Learned estimates of DFT results for materials that may not exist

[ML-DFT-r2SCAN] orthorhombic HBO2 (No. 33) (remark: without LO-TO splitting): highest zone-center phonon = 3162 cm-1
[ML-r²SCAN+rVV10] trigonal CaZnSeS (No. 156) (remark: without LO-TO splitting): highest zone-center phonon = 315 cm-1
[ML-r²SCAN+U] cubic Rb2MnF6 (No. 225) (remark: without LO-TO splitting): highest zone-center phonon = 633 cm-1
[ML-DFT-HSE06] C8H14N4O4S2Zn (C2/c) (remark: without LO-TO splitting): highest zone-center phonon = 3496 cm-1
[ML-DFT-r2SCAN] La2WO5(O2) (P1) (remark: without LO-TO splitting): highest zone-center phonon = 960 cm-1
[ML-DFT-r2SCAN] orthorhombic CaSn2 (No. 74) (remark: without LO-TO splitting): highest zone-center phonon = 176 cm-1
[ML-r²SCAN+U] monoclinic SrNi(SO4)2 (No. 12) (remark: without LO-TO splitting): highest zone-center phonon = 1252 cm-1
[ML-r²SCAN+rVV10] monoclinic C20H12MnMo2O4 (No. 15) (remark: without LO-TO splitting): highest zone-center phonon = 3162 cm-1
[ML-r²SCAN+rVV10] rhombohedral ordered GeTe0.5S0.5 (No. 160) (remark: without LO-TO splitting): highest zone-center phonon = 301 cm-1
[ML-DFT-r2SCAN] monoclinic Rb2ZrGe2O7 (No. 15) (remark: without LO-TO splitting): highest zone-center phonon = 897 cm-1
[ML-DFT-r2SCAN] monoclinic Na6LiSc14As7S14 (No. 11) (remark: without LO-TO splitting): highest zone-center phonon = 380 cm-1
[ML-r²SCAN+rVV10] rhombohedral CrAs2Se3S3 (No. 166) (remark: without LO-TO splitting): highest zone-center phonon = 345 cm-1